A fitted model's guesses for real and hypothetical materials:

compound, space group, system, method, remark, result
La6CoPd2Pt, "P2_1/c, No. 14", -, ML-r2SCAN meta-GGA, -, predicted electronic band gap 0.00 eV
Cd4TeSeS2, "I-42m, No. 121", "cerium-on-cadmium substitution (Ce_Cd), at the defect's most favorable μ limit", ML-r2SCAN+rVV10 with HSE06 band edges, further charges may be stable, E_form (EF at midgap) 1.00 eV